# Predictions of a model fitted to DFT for possibly hypothetical materials (not simulated directly)

Q: What does ML-r2SCAN with HSE06 band edges give for the lanthanum dihydride/3C-SiC(100) metal-semiconductor junction (remark: this method failed a lab check)?
A: The electron barrier is 0.4 eV.